A fitted model's guesses for known or invented materials (not first-principles results)

Formula  Functional  Remark  Interfacial work of separation [J/m2]
V(110) on BeAl2O4(101) (olivine structure)  ML-r2SCAN+rVV10  this method failed a lab check  2.2
film of Ti(0001) on W2C(111)  ML-r2SCAN+rVV10  this method failed a lab check  4.9
CuPd(110) on ZnF2(100) (rutile structure)  ML-r2SCAN+rVV10  this method failed a lab check  0.6
film of Ga(010) on MoB(112)  ML-r2SCAN+rVV10  this method failed a lab check  2.7